# ML estimates for possibly hypothetical materials (not first-principles results)

| Formula | Symmetry | Case | Method | Remark | Result |
|---|---|---|---|---|---|
| trigonal Nd6C4O13 | P312 | - | ML-hybrid DFT (HSE06) | - | electronic permittivity 3.59 |
| P3_121 aluminum arsenate (0001)/R-3m RbErS2(0001) interface | - | - | ML-r2SCAN+rVV10 | this method failed a lab check | work of separation 0.58 J/m² |
| monoclinic ordered Al2Se2.25S0.75 | Cc | - | ML-G0W0 with spin-orbit coupling | - | estimated band gap 3.80 eV |
| monoclinic CuGaSiO6P | Cc | - | ML-hybrid DFT (HSE06) | - | estimated band gap 3.23 eV |
| a-AlSnInOx (Al:Sn:In = 39:37:24) | - | - | ML-r2SCAN+rVV10 | a learned potential made the glass | density 5.58 g/cm³ |
| a-Y-Si-O-N (cation ratio Y:Si = 74:26, N/(N+O) = 0.29) | - | - | an ML model of a learned potential | - | density 4.66 g/cm³ |
| orthorhombic GaCo6Ge | Pbcn | - | ML-DFT (r2SCAN) | - | shear modulus 69 GPa |
| orthorhombic TaGaO4 | Pnc2 | Si incorporated on the Ga sublattice | an ML model of the study of a defect (r2SCAN, against HSE06's band edges, with one trapped carrier's self-interaction removed) | further charges may be stable | defect's formation energy in mid-gap, under the growth that favours it -0.01 eV |
| Co(0001) on CaMoO4(001) (scheelite structure) | - | - | ML-r2SCAN+rVV10 with HSE06 band edges | - | electron barrier 0.72 eV |
| cubic AlPtNb6 | Pm-3 | - | ML-DFT (r2SCAN) | - | plasma frequency 3.26 eV |
| BiSnF5 | P21/c | - | ML-hybrid DFT (HSE06) | - | estimated band gap 4.45 eV |
| triclinic Sn9V12NaSbAs7 | P1 | - | ML-DFT (r2SCAN) | - | shear modulus 51 GPa |
| cubic AlCr3C | Pm-3m | - | ML-DFT (r2SCAN) | - | estimated band gap 0.00 eV |
| tetragonal Cr2AcNaO8 | I-4m2 | - | ML-DFT (r2SCAN) | - | shear modulus 20.9 GPa |
| molybdenum disulfide monolayer covered by a-Al0.6B0.4O1.5 | - | - | ML-r2SCAN with hybrid band edges | a learned potential made the glass; this method failed a lab check | electron barrier 2.68 eV |
| rhombohedral Pd6La2GeB | R-3m | - | ML-DFT (r2SCAN) | - | bulk modulus 124 GPa |